TaV3S8 (P-6m2) | ML-r²SCAN+rVV10 (remark: probably metallic, and in good metals electrons carry most of the heat) | minimum lattice thermal conductivity: 0.744 W/(m K)
cubic Cu5MnP (Im-3m) | ML-DFT (r2SCAN) (remark: probably metallic, and in good metals electrons carry most of the heat) | minimum lattice thermal conductivity: 1.08 W/(m K)
K2Ni2US4 (C2/m) | ML-DFT (r2SCAN) (remark: probably metallic, and in good metals electrons carry most of the heat) | minimum lattice thermal conductivity: 0.604 W/(m K)
monoclinic AlCS3 (C2/m) | ML-r²SCAN+rVV10 | minimum lattice thermal conductivity: 0.96 W/(m K)
Tb2ReC2 (Pnma) | ML-DFT (r2SCAN) (remark: probably metallic, and in good metals electrons carry most of the heat) | minimum lattice thermal conductivity: 0.85 W/(m K)
tetragonal Co2Fe6Ge3Ti (P4/mmm) | ML-DFT (r2SCAN) (remark: probably metallic, and in good metals electrons carry most of the heat) | minimum lattice thermal conductivity: 1.25 W/(m K)
tetragonal As2BaNiTi (I-4m2) | ML-DFT (r2SCAN) (remark: probably metallic, and in good metals electrons carry most of the heat) | minimum lattice thermal conductivity: 0.657 W/(m K)
YTi12In3N20 (P-3m1) | ML-DFT (r2SCAN) | minimum lattice thermal conductivity: 1.86 W/(m K)
Zr2MnCuSn2 (P3m1) | ML-DFT (r2SCAN) (remark: probably metallic, and in good metals electrons carry most of the heat) | minimum lattice thermal conductivity: 0.800 W/(m K)
cubic Hf3In (Pm-3n) | ML-DFT (r2SCAN) (remark: probably metallic, and in good metals electrons carry most of the heat) | minimum lattice thermal conductivity: 0.599 W/(m K)
trigonal C2Ga2Sc3Ta (P3m1) | ML-DFT (r2SCAN) (remark: probably metallic, and in good metals electrons carry most of the heat) | minimum lattice thermal conductivity: 1.16 W/(m K)
Ac(HCO2)3 (R3m) | ML-DFT (r2SCAN) | minimum lattice thermal conductivity: 1.11 W/(m K)